ML estimates for real and hypothetical materials (not first-principles results):

According to ML-DFT (r2SCAN), Cs2NaAlH6 (space group Fm-3m) has a r2SCAN gap without the coupling of 2.99 eV. According to ML-DFT (r2SCAN), monoclinic NaGeSbO₅ (space group C2/c, No. 15) has a r2SCAN gap without the coupling of 3.00 eV. At the ML-DFT (r2SCAN) level, Sr3Cu5O7F3 (space group P63cm) shows a r2SCAN gap without the coupling of 0.57 eV. At the ML-DFT (r2SCAN) level, monoclinic SmPSe₄ (space group C2/c, No. 15) (remark: 4f levels left out) shows a r2SCAN gap without the coupling of 1.44 eV. According to ML-DFT (r2SCAN), cubic Ra₂KIO₆ (space group Fm3̄m, No. 225) has a r2SCAN gap without the coupling of 3.57 eV. According to ML-DFT (r2SCAN), cubic Sn₂Rb₂S₃ (space group I2₁3, No. 199) has a r2SCAN gap without the coupling of 1.55 eV. According to ML-DFT (r2SCAN), KCrUO6(NO3) (space group P21/c) has a r2SCAN gap without the coupling of 2.52 eV. At the ML-DFT (r2SCAN) level, orthorhombic AlTaAc₃HO₉ (space group Cmcm, No. 63) shows a r2SCAN gap without the coupling of 3.81 eV. According to ML-DFT (r2SCAN), tetragonal GaZnMgAsN₄ (space group I4̄, No. 82) has a r2SCAN gap without the coupling of 2.39 eV. At the ML-DFT (r2SCAN) level, trigonal SrGeSe₂ (space group P3m1, No. 156) shows a r2SCAN gap without the coupling of 1.17 eV. According to ML-DFT (r2SCAN), N2H6Se2 (space group Fdd2) has a r2SCAN gap without the coupling of 2.25 eV. According to ML-DFT (r2SCAN), CsKAuP (space group P21/m) has a r2SCAN gap without the coupling of 0.96 eV. According to ML-DFT (r2SCAN), cubic IrSrSi₃O₉ (space group Fm3̄, No. 202) has a r2SCAN gap without the coupling of 0.52 eV. According to ML-DFT (r2SCAN), orthorhombic Au₃Rb₂CsP₂ (space group Pmm2, No. 25) has a r2SCAN gap without the coupling of 1.07 eV. At the ML-DFT (r2SCAN) level, triclinic Ge₅H₆N₂O₅ (space group P1̄, No. 2) shows a r2SCAN gap without the coupling of 3.52 eV. According to ML-DFT (r2SCAN), Ag5MgPO6 (space group P6322) has a r2SCAN gap without the coupling of 0.52 eV.